Estimates from a network trained on simulations for real and hypothetical materials (not first-principles results).

Task: estimate the ML-r2SCAN+rVV10 result for GaRePt$_{3}$Cl$_{3}$ (No. 167).
Answer: m$_{e}$*[001] 1.7 m0

Q: What does ML-r2SCAN give for C$_{14}$H$_{12}$N$_{4}$O$_{3}$S (No. 4) (T = 300 K)?
A: The heat-capacity-weighted anharmonic linewidth (% of frequency) is 4.4.